Machine-learning estimates, not calculations

HfO2 in Pca21, single Lu atom replacing Hf with Sr substituting for Hf as its nearest neighbour / surrogate HSE06 / reaction energy gain for Lu_Hf(-1) + Sr_Hf(+1) → Lu_Hf–Sr_Hf(0) 0.4 eV
3C-SiC in F-43m, complex of zirconium at a carbon site and a missing silicon atom / ML-estimated HSE06 / binding energy, neutral complex from neutral partners 4.78 eV